Estimates, from a fitted model

# ML-estimated band gap [eV]; ML-estimated thermal conductivity [W/(m K)]; ML-estimated formation enthalpy [eV/atom]; ML-estimated polycrystalline bulk modulus [gigapascals]
TlSm0.4Nd0.6S2, 2.00 0.96 -1.63 44.9
RhSmCa3O6, 2.46 1.88 -2.91 132
rhombohedral Sc0.04Fe1.96O3 [R-3c], 2.15 9.5 -1.76 212
Nd4Ge3O12, 4.92 2.52 -3.03 129
Pt0.9215Ba0.0485S2, 0.99 29.4 -0.42 52
Dy2P4S16Sr3, 3.14 0.99 -1.33 38.2
BiZn2I7, 2.43 0.493 -0.55 14.0
rhombohedral C0.4O0.6 [R-3m], 4.58 4.15 -0.96 14.4
Sm2Se1.9S0.1O, 2.14 1.57 -2.78 83
Cs0.8Rb1.2CuBr4, 1.70 0.65 -1.41 13.7
AlCsS3, 3.17 0.86 -1.27 16.0
Ag2Ba2GeS4, 2.50 0.75 -1.21 46.9
Sn0.15Te0.2Pb0.8Se0.85, 0.19 0.68 -0.45 45.4
Ag5HgInSe5, 0.95 0.253 -0.25 45.2
C9Mo3Se22, 1.86 3.50 0.24 11.0
Cs3Bi1.92Sb0.08Cl9, 3.09 0.301 -1.63 13.7
MnK2F9, 2.59 1.14 -2.26 18.7
Zn3Sr2As2Se5S3, 2.22 0.89 -1.00 39.1
PdIn2Se4, 1.13 1.88 -0.55 31.0
HoTl9Te6, 0.48 0.440 -0.47 28.2
InNa3Se3, 2.47 1.12 -1.09 22.6
Zr0.98Ti0.02S2, 1.72 7.0 -1.76 37.6
HoSeI, 2.90 1.95 -1.90 23.8
ZnAlCsS3, 4.23 1.12 -1.42 25.7